Task: estimate the ML-r²SCAN+rVV10 and r²SCAN result for Ba₂P₇I in I4̄, tetragonal.
Answer: infrared intensity sum 1142 km/mol

Task: estimate the ML-r²SCAN+rVV10 result for a-N₃₆P₃₅In₂₉ (2.783 g/cc) (remark: a learned potential made the glass; the potential biases the coordination).
Answer: mean coordination number ⟨r⟩ 3.8